RbK₂MgF₅ (C2, no. 5) / ML-DFT (r2SCAN) / estimated bandgap 7.02 eV
SrAgNi₂ (R3m, no. 160) / ML-DFT (r2SCAN) / bulk elastic modulus 67 GPa
Rb₂Ca₂USe₆ (C2/m, no. 12) / ML-r2SCAN+rVV10 / formation energy from the elements -1.69 eV per atom
C₁₆H₉N₃O₂ (Cc, no. 9) / ML-r2SCAN+rVV10 / me* 6.6 m₀
Ra₆Ga₂RuCa₁₂ (C2/m, no. 12) / ML-DFT (r2SCAN) (remark: without LO-TO splitting) / highest-frequency Γ mode without LO–TO splitting 207 cm^-1
ScIn3Ga2S7 (P-1), (010) surface / ML-r2SCAN+rVV10 / E_surf 0.43 J/m2
BeSnAs₂ (Pbcm, no. 57), temperature: 300 / ML-DFT (r2SCAN) / κL (avg., isotopically pure, 300 K, r2SCAN-BTE) 18.5 W m⁻¹ K⁻¹
SrNi3 (P63/mmc) / ML-DFT (r2SCAN) / estimated bandgap 0.00 eV
W (110)/Ca-terminated CaSnO₃ (010) (orthorhombic perovskite structure) / ML-r2SCAN+rVV10 with HSE06 band edges / n-type Schottky barrier 0.04 eV
In0.3125Ga0.6875N/HgO on ZnO(0001) / ML-HSE06 with spin–orbit coupling (remark: this method failed a lab check) / VBO (In₀.₃₁₂₅Ga₀.₆₈₇₅N − HgO) -0.16 eV
aluminum silicon lanthanum oxynitride glass (Si/(Al+Si+La) = 0.44, La/(Al+Si+La) = 0.07, N/(N+O) = 0.41) / ML-DFT (r2SCAN) (remark: a learned potential made the glass) / dielectric constant κ (static) 9.6
BaVO₅ (R-3c, no. 167) / ML-DFT (r2SCAN) / hole effective mass 5.7 m₀
La₃TeO₆Cl₃ (P6₃/m, no. 176) / ML-r2SCAN, quasi-harmonic to first order / average linear CTE at room temperature (r2SCAN) 12.7 ×10⁻⁶ K⁻¹
Si2Li2TeS3 (P21/c), at 300 K / ML-DFT (r2SCAN) / lattice thermal conductivity without isotope scattering 1.86 W m⁻¹ K⁻¹
amorphous 81.7SiO₂–10.1Al₂O₃–8.3Ta₂O₅ (mol%) / ML-DFT (r2SCAN) (remark: a learned potential made the glass) / energy of formation (E_form) -2.93 eV per atom
MgPt₂ (Fd-3m, no. 227), (311) surface plane / ML-r2SCAN+rVV10 / E_surf 1.68 J/m2